Calculated results with some random noise added

Compound	System	Functional	Binding energy for Ba_Hf(-2) + Cu_i(+1) → Ba_Hf–Cu_i(-1) [eV]
m-HfO2	substitutional Ba on the Hf site next to interstitial Cu	approximate HSE06	0.89